Surrogate-model predictions

{"formula": "alpha-Al2O3", "sg": "R-3c", "case": "B on Al's site next to C on O's site", "xc": "surrogate HSE06", "association energy ((B_Al–C_O)•• from B_Al× + C_O••, energy released on pairing) [eV]": 2.58}